Machine-learning estimates, not calculations

ML-r2SCAN+rVV10 gives Pm-3m LaB6(111) on P63/mmc Ti(0001) an ideal work of separation of 4.07 J/m².